Surrogate-model predictions

| compound | method | remark | ideal work of separation [J m-2] |
|---|---|---|---|
| tetragonal Na2HgO2 (001) with a Heusler Co2FeSi (111) overlayer | ML-r2SCAN+rVV10 | this method failed a lab check: work of separation | 1.05 |
| tetragonal Nb5Te4 (100) with an α-Pa (101) overlayer | ML-r2SCAN+rVV10 | - | 1.8 |
| orthorhombic CuTe (001) with a hexagonal LaGa2 (0001) overlayer | ML-r2SCAN+rVV10 | - | 1.79 |
| tetragonal BaTiO3 (100) with an orthorhombic AlO2H (100) overlayer | ML-r2SCAN+rVV10 | - | 0.9 |
| c-BN (110) with a rhombohedral AlF3 (01-12) overlayer | ML-r2SCAN+rVV10 | - | 0.57 |
| trigonal MgBe2N2 (0001) with a B2 VTc (100) overlayer | ML-r2SCAN+rVV10 | this method failed a lab check: work of separation | 2.01 |
| α-Ga (111) with a hexagonal TiB2 (10-11) overlayer | ML-r2SCAN+rVV10 | - | 2.58 |
| cubic BaMoO3 (100) with a 1T-PtTe2 (0001) overlayer | ML-r2SCAN+rVV10 | - | 0.89 |
| tetragonal CuAlSe2 (101) with a hexagonal Mg3BN3 (10-10) overlayer | ML-r2SCAN+rVV10 | - | 1.13 |
| cubic TiW (100) [bcc (100)] with a CrB-type NiB (110) overlayer | ML-r2SCAN+rVV10 | - | 4.75 |
| Pbam Ru5Si3(100) on I41/amd YSi2(103) | ML-r2SCAN+rVV10 | - | 4.09 |
| cubic PbSe (111) with a trigonal SrMg2Bi2 (0001) overlayer | ML-r2SCAN+rVV10 | - | 0.55 |